SrRu2Ge3 [Cmcm] / ML-r2SCAN / plasma frequency: 3.03 eV
BaPaCu2P [I41/amd] / ML-r2SCAN / plasma frequency: 2.34 eV